rhombohedral LaY₂AlAu₄ (#166); ML-DFT-r2SCAN; ε2^inter(5 eV) 6.8
monoclinic Ag₂Al₂GeO₆ (#12); ML-DFT-r2SCAN; elastic tensor component C11 284 GPa
a-Al-La-B-O-N (cation ratio Al:La:B = 74:17:9, N/(N+O) = 0.12); ML-r2SCAN+rVV10 (remark: a learned potential made the glass); average cation coordination number 4.7
Cmmm Ta5B6(010) on I41/amd GdVO4(100); ML-r2SCAN+rVV10; interface dipole 0.4 eV